| Compound | Symmetry | Method | Total (electronic + ionic) dielectric constant |
|---|---|---|---|
| Dy5Al3O12 | Ia-3d | ML-r2SCAN+U and HSE06 | 12.5 |
| SrClF3 | P-6m2 | ML-PBE0 | 14.6 |
| BaMn3(CO3)4 | R32 | ML-r2SCAN+U and HSE06 | 10.3 |
| Ca3CdS4 | P4/mmm | ML-r2SCAN and HSE06 | 17.4 |